Surrogate-model predictions

Calculations on W occupying one Hf site immediately neighbouring an interstitial C atom in polar orthorhombic HfO2 with surrogate HSE06 yield a charge-conserving binding energy for W_Hf(+2) + C_i(+4) → W_Hf–C_i(+6) of -1.08 eV.